Estimated by a model fitted to DFT

Bi2O2Se(103) (I4/mmm) with a HfN(100) (Fm-3m) overlayer by surrogate r2SCAN+rVV10 (remark: this method failed a lab check: work of separation) -> ideal work of separation (W_sep) 2.14 J/m²
Ti3Se4(10-10) (P6_3/m) with an Y4C5(010) (Pbam) overlayer by surrogate r2SCAN+rVV10 -> ideal work of separation (W_sep) 2.33 J/m²
InP(100) (F-43m) with a TbHg(100) (Pm-3m) overlayer by surrogate r2SCAN+rVV10 (remark: this method failed a lab check: work of separation) -> ideal work of separation (W_sep) 3 J/m²
Pm-3m Ca3SnO(110) on F-43m AgI(110) by surrogate r2SCAN+rVV10 -> ideal work of separation (W_sep) 1.57 J/m²
Cu15Si4(100) (I-43d) with a V3S(110) (I-42m) overlayer by surrogate r2SCAN+rVV10 -> ideal work of separation (W_sep) 2.68 J/m²
MgI2(0001) (P-3m1) with an YAg(110) (Pm-3m) overlayer by surrogate r2SCAN+rVV10 (remark: this method failed a lab check: work of separation) -> ideal work of separation (W_sep) 0.34 J/m²
BaSiO3(001) (P2_12_12_1) with a TiIr3(111) (Pm-3m) overlayer by surrogate r2SCAN+rVV10 (remark: this method failed a lab check: work of separation) -> ideal work of separation (W_sep) 1.24 J/m²
Cmcm SrSn(111) on I4/mmm TaNi2(112) by surrogate r2SCAN+rVV10 -> ideal work of separation (W_sep) 2.31 J/m²
Cr(110) on V-ended V3Si(111) (A15 structure) by surrogate r2SCAN+rVV10 (remark: this method has passed no lab check, and failed one on pairs that react) -> separation work 4.14 J/m²
InSe(0001) (P-6m2) with a NbP(001) (I4_1md) overlayer by surrogate r2SCAN+rVV10 (remark: this method failed a lab check: work of separation) -> ideal work of separation (W_sep) 1.9 J/m²
Fd-3m YPt2(100) on Fd-3m YIr2(100) by surrogate r2SCAN+rVV10 -> ideal work of separation (W_sep) 5.01 J/m²
In(101) (I4/mmm) with a PtTe2(0001) (P-3m1) overlayer by surrogate r2SCAN+rVV10 -> ideal work of separation (W_sep) 0.62 J/m²